Estimated by a model fitted to DFT

{"formula": "rhombohedral RbLaS2(10-14) on top of cubic ZnSe(110)", "xc": "ML-r²SCAN+rVV10", "W_sep [J m-2]": 0.44}
{"formula": "Co(0001)/SiC(11−20) (4H type)", "xc": "ML-r²SCAN+rVV10", "remark": "this method failed its lab check", "W_sep [J m-2]": 3.48}
{"formula": "Fm-3m Li3Sb(100) on Fm-3m CaO(100)", "xc": "ML-r²SCAN+rVV10", "W_sep [J m-2]": 0.9}
{"formula": "cubic Cu3NbSe4(110) on top of cubic Si(110)", "xc": "ML-r²SCAN+rVV10", "W_sep [J m-2]": 1.15}
{"formula": "cubic Si(110) on top of orthorhombic Sb2S3(100)", "xc": "ML-r²SCAN+rVV10", "W_sep [J m-2]": 1.44}
{"formula": "Rh(001)/anti-CdI2-type Nb2C(0001)", "xc": "ML-r²SCAN+rVV10", "remark": "this method has passed no lab check, and failed one on pairs that react", "W_sep [J m-2]": 6.42}
{"formula": "Pm-3m Ni3Si(111) on Ibam V6Si5(110)", "xc": "ML-r²SCAN+rVV10", "W_sep [J m-2]": 4.28}
{"formula": "CsCl-type ThTe(111) on top of β-Mo2N(101)", "xc": "ML-r²SCAN+rVV10", "W_sep [J m-2]": 3.28}